Surrogate-model predictions for possibly hypothetical materials (not first-principles results).

ML-DFT-r2SCAN run on Cs6CeTl3Fe3C18N19 (P21/c) finished: universal elastic anisotropy (AU) = 1.7
ML-DFT-r2SCAN run on orthorhombic CsKCuPO4 (P212121) finished: universal elastic anisotropy (AU) = 0.6
ML-r2SCAN+U run on rhombohedral Cs2Pa2Mn12Fe5O34 (R3) finished: universal elastic anisotropy (AU) = 0.6
ML-DFT-r2SCAN run on hexagonal MgNi6As3P (P-6m2) finished: universal elastic anisotropy (AU) = 0.16
ML-DFT-r2SCAN run on Ir2ZnB (Cmcm) finished: universal elastic anisotropy (AU) = 0.8
ML-DFT-r2SCAN run on tetragonal Ni6AlSb (P4/mmm) finished: universal elastic anisotropy (AU) = 0.4
ML-DFT-r2SCAN run on orthorhombic La10Nd3Si4C3N2 (Pmmn) finished: universal elastic anisotropy (AU) = 0.15
ML-DFT-r2SCAN run on tetragonal GeIrGa6 (P4/mmm) finished: universal elastic anisotropy (AU) = 1.0